Estimates, from a fitted model

compound | ML-estimated bulk modulus [GPa]
Ir₀.₇Os₀.₃: 370
LiLaSi₂O₆: 100
Mo₃Sb₅.₉₆Te₁.₀₄: 110
Tb₃Co₅O₁₂: 190
BaEu₂Ti₃O₁₀: 150
KSrF3 (Pnma): 43
Ag₄TeCo₂O₆: 79
Yb₀.₉₈Lu₀.₀₂: 17
PPtS: 130
ErFeO₄: 150
Cs₂Sb₈S₁₃: 23
Eu₄Ge₂₄: 64
TeAs₂: 46
Be₃P₂ (triberyllium diphosphide): 100
Rh3Se4: 100
Sr₄Nb₂O₉: 100
SrMnBr₂.₁O₀.₉: 33
SiSnS (P4/nmm, No. 129): 54
NaScSiO₄: 110
Nd₃O₁₀ScTaYb: 160
TaInS2: 55
Ca₆GdTaMo₂O₁₆: 100
Zr₂GaN: 170
LiCdGaTe₃: 34
La₂N₃: 100
GdSi4: 90
Mg₂CoH₆ (Fm-3m, No. 225): 72
Nb₆SiAuC₄: 220
CsO₃ (caesium ozonide): 16
Eu₇Ni₃: 24
Eu₃Ni₁₁: 120
Sr₄CoVO₈ (Cmmm, No. 65): 110